# Estimates from a network trained on simulations for possibly hypothetical materials (not simulated directly)

[ML-r²SCAN] Sr3Pt2P3 (#63): bulk modulus = 74 GPa
[ML-HSE06] Te-As glass (11 at.% As, balance Te) (remark: a learned potential made the glass): predicted E_g excluding tail states = 1.12 eV
[ML-r2SCAN and r2SCAN+rVV10] GaGeAs2 (#8): electronic part of the relative permittivity (ε_el) = 11.6
[ML-r2SCAN+rVV10] La-Bi-Al-O glass (cation ratio La:Bi:Al = 71:27:2) (remark: a learned potential made the glass): mass density = 6.76 g/cm^3
[ML-r2SCAN on a learned potential's paths] Al8SnO14 (#12), tin vacancy (V_Sn) diffusion, ion charge: 3, path: the easiest: migration barrier = 2.20 eV
[an ML model of an optimally tuned hybrid with spin-orbit coupling] Ag2CdZrSeS3 (Cm): predicted energy gap = 2.16 eV
[ML-r²SCAN] Ba3Sr3Sn4As8 (100) surface (#11), from the bulk band edges: ionization potential = 3.68 eV
[ML-r²SCAN] amorphous La68As32 oxynitride with 21% N (remark: a learned potential made the glass): formation energy E_f = -2.70 eV per atom
[ML-HSE06] FeGa3N4 (Cm), Fe vacancy (remark: further charges may be stable): (0/1−) acceptor level above the valence band = 1.61 eV
[ML-r²SCAN] Hf2TaO2Y (120) surface (#38): E_surf = 1.82 J m⁻²
[ML-r2SCAN+rVV10] two-layer Ga2Te5 slab (remark: this method failed a lab check): W_sep = 0.280 J m⁻²
[ML-HSE06] CoAg3Rh2S6 (01-15) surface (#166), from the bulk band edges: ionization potential = 5.94 eV
[ML-r2SCAN with HSE06's shift] amorphous Al66Ti34 oxide (remark: a learned potential made the glass; this method failed a lab check): predicted optical band gap E_g from the Tauc plot = 4.28 eV
[ML-r²SCAN] Rh3Ti12Co (Pm-3m): bulk modulus = 147 GPa
[ML-r2SCAN+rVV10] Te-Sb-Nb glass (34 at.% Sb and 10 at.% Nb, balance Te) (remark: a learned potential made the glass): tensile modulus = 23.2 GPa
[ML-r²SCAN] La5Mn3N8 (#63), for T = 300 K: lattice thermal conductivity κ_pure of isotopically pure material = 4.9 W m⁻¹ K⁻¹